README: all listed values are machine-learned estimates of what the stated method would give and should not be cited as calculations or measurements. Some random noise has been added.

The ML-estimated r2SCAN+rVV10 prediction for the work of separation (relaxed separated slabs minus the joined interface, per unit area, with the impurity on its preferred side) of an interface holding 2.3 O atoms per square nanometre between Cu(001) and VSi-ended V3Si(001) (A15 structure) (remark: this method has passed no lab check, and failed one on pairs that react) is 2.8 J/m2.
The ML-estimated r2SCAN+rVV10 number for the impurity-modified work of separation of ZrO2(-111) (baddeleyite structure) covered first with Mg impurities at 5.6e14 cm⁻² and then with Ag(001) (remark: this method failed a lab check: a work of adhesion's change between two substrates) is 1.1 J/m².
The ML-estimated HSE06 prediction for the pair dissociation energy (energy needed to split the neutral pair into isolated neutral defects) of the Cu interstitial adjacent to Sn on the Si sublattice in silicon is 0.37 eV.
For a system consisting of one Pt atom in place of a host Al atom paired with an interstitial Ta atom at nearest-neighbour distance in AlN (P63mc), the ML-estimated HSE06 neutral-state binding energy is about 5.24 eV.
Turning to an adsorbed Ni atom directly beside a single H adatom in monolayer MoTe2, the ML-estimated HSE06 complex binding energy (sum of the two neutral formation energies minus that of the neutral pair) amounts to 0.8 eV.
